Estimates, from a fitted model

For each compound: ML-estimated static dielectric constant ε(0); ML-estimated highest phonon frequency ω_max [meV]; ML-estimated bulk modulus [GPa]
Bi2MoO7Zn, 29 110 69
LaTaCr3P3O16, 10 140 103
Bi0.72Y0.28VO4, 32 110 90
Mg2ScH7, 16 200 59
Ca6Os2SN6, 15 98 91
Bi0.39Y0.61VO4, 22 110 123
SrBrI, 9 18 25.4
Ba2Tm0.02Dy0.98NbHo0.018O6.036, 40 100 146
Ti2Mn3Cr2S10, 23 47 64
Er0.4Ho0.6Pt2O5, 13 88 211
BaPdF6, 7.0 73 46.2
Na2Cd(WO4)2, 9 110 61
K0.2Tl1.8Te, 38 16 22.6
KAlGeO4, 6.4 120 53
BeCd2As2, 22 55 64
C2Cs2I12Mn2Sr, 6.9 58 11.5
YbZn6Si3AgO14, 9 130 128
H2BaZrO4, 15 270 72
Ba0.4Ca1.6Zr7O16, 20 98 169
Ba2SrWO6, 23 100 112
Sr3LuB3O9, 10 170 83
AlMn2TaO6, 19 100 174
LiTaZnO4, 15 100 121
CaDyO3, 19 79 120
Y0.2VBi0.8O4, 32 110 81
YCo2O4, 12 84 175
rubidium tetrachloropalladate, 4.8 41 13.6
Ca4LaAl3O10, 14 100 120
LuNi2O5, 15 87 180
NdMn3As3O15, 10 110 85
BaSrCe0.018HoNbO6.036, 35 100 139
Ba0.7Sr2.3TaAs3O, 15 68 44.4